# Estimates from a network trained on simulations for possibly hypothetical materials (not calculations)

crystal & symmetry & system & method & ionization energy [eV] \\
\hline
NOP$_2$ScThZr (11$\bar{2}$0) & R3m & from the bulk band edges & ML-DFT (r2SCAN) & 4.1 \\
Mg$_2$Sb$_2$Sr (101) & I4/mmm & from the bulk band edges & ML-r2SCAN+rVV10 & 3.8 \\
V2FeAgO7 & Pm-3 & (210) surface, from the bulk band edges & ML-hybrid DFT (HSE06) & 7.9 \\
K$_2$O$_{15}$Si$_4$Sr$_3$ (110) & P$\bar{4}$2$_1$m & from the bulk band edges & ML-r2SCAN+rVV10 & 5.2 \\
GeSeTe$_3$ (13$\bar{4}$1) & R$\bar{3}$ & from the bulk band edges & ML-r2SCAN+rVV10 & 5.1 \\
ordered Sr$_{0.5}$Ca$_{0.5}$SiO$_3$ (010) & Pmn2$_1$ & from the bulk band edges & ML-hybrid DFT (HSE06) & 7.5 \\
CuS$_8$Sc$_4$Y (0001) & R3m & from the bulk band edges & ML-DFT (r2SCAN) & 5.6 \\
Mg$_2$N$_3$Ta (100) & Cmc2$_1$ & from the bulk band edges & ML-hybrid DFT (HSE06) & 5.3 \\